Estimated by a model fitted to DFT

Cmcm ScSi(010) on F-43m YNiBi(110)
functional: ML-predicted r2SCAN+rVV10
remark: this method failed a lab check: work of separation
interface separation energy: 1.85 J/m2

α-Ti3SiC2(0001)/B2 HoMg(100) junction
functional: ML-predicted r2SCAN+rVV10
interface separation energy: 3.46 J/m2

fcc Au(110)/spinel ZnRh2O4(110) junction
functional: ML-predicted r2SCAN+rVV10
remark: this method failed a lab check: work of separation
interface separation energy: 1.93 J/m2

tetragonal MnPd(101)/cubic V3Ge(110) junction
functional: ML-predicted r2SCAN+rVV10
interface separation energy: 4.56 J/m2

α-Pt2Si(112)/cubic RhSi(110) junction
functional: ML-predicted r2SCAN+rVV10
interface separation energy: 2.76 J/m2

cubic TiC(100)/orthorhombic Ag2SiO3(001) junction
functional: ML-predicted r2SCAN+rVV10
remark: this method failed a lab check: work of separation
interface separation energy: 1.25 J/m2

orthorhombic CuTe(001)/cubic TaC(100) junction
functional: ML-predicted r2SCAN+rVV10
interface separation energy: 0.88 J/m2

hexagonal NbSi2(10-10)/cubic Fe(110) junction
functional: ML-predicted r2SCAN+rVV10
interface separation energy: 4 J/m2

orthorhombic MgSiN2(010)/orthorhombic LaAsTe(001) junction
functional: ML-predicted r2SCAN+rVV10
interface separation energy: 0.93 J/m2

cubic BeSe(110)/c-BN(110) junction
functional: ML-predicted r2SCAN+rVV10
interface separation energy: 1.03 J/m2

Fm-3m HfB12(110) on Fm-3m Cu(100)
functional: ML-predicted r2SCAN+rVV10
interface separation energy: 3.84 J/m2

orthorhombic YSi(001)/orthorhombic GeS(100) junction
functional: ML-predicted r2SCAN+rVV10
remark: this method failed a lab check: work of separation
interface separation energy: 0.99 J/m2